Formula	Space group	Theory	Result
Ba₂Pd₂Al₃	C2/m, monoclinic	ML-DFT-r2SCAN	reflectance at 450 nm 45.4 %
ZrCl4	P21/c	ML-r2SCAN+U	crystal density 2.72 g/cm3
C8H14N4O6As2	P-1	ML-r2SCAN with spin–orbit coupling	coefficient α of the linear-in-k spin splitting in the conduction band 0.0000 eV Å
SrCu4Al6	P-6m2	ML-DFT-r2SCAN	ε″ (interband, 5 eV) 4.95
La₃Pd₂Co₄	C2/m, monoclinic	ML-DFT-r2SCAN	visible light transmittance of a 10 nm film 20.9 %
MgTi8Ni6N4	P-1	ML-r2SCAN+rVV10	magnetic moment per atom 0.001 Bohr magnetons per atom
wurtzite-stannite Cu₂MnGeSe₄	-	ML-DFT-r2SCAN	volume dependence of the magnetic moment, ∂ln m/∂ln V 0.12
Sc₃Au₄Si₂	C2/m, monoclinic	ML-DFT-r2SCAN	mean atomic volume 18.2 Å³ per atom